# Surrogate-model predictions for real and hypothetical materials (not calculations)

Calculations on the junction between AlAsP (P fraction 0.3125) and Al0.625Ga0.375As0.4375P0.5625 on GaAs(001) with ML-HSE06 with spin–orbit coupling (remark: this method failed a lab check) yield a conduction band lineup (Al0.625Ga0.375As0.4375P0.5625 measured from AlAs0.6875P0.3125) of 0.07 eV. Calculations on a Pbam Ru5Si3(110)/F-43m BP(110) stack with ML-r2SCAN+rVV10 with HSE06 band edges (remark: this method failed a lab check) yield a Schottky barrier to the conduction band of 1.26 eV. With ML-r2SCAN+rVV10, we obtain for the P4/mmm TiAlN2(110) [rock salt (100)]/F-43m BeSe(110) interface (remark: this method failed a lab check) a work of separation of 0.52 J/m2. With ML-r²SCAN, we obtain for Na5Ni5Al8O24 (Amm2) an estimated E_g of 0.64 eV.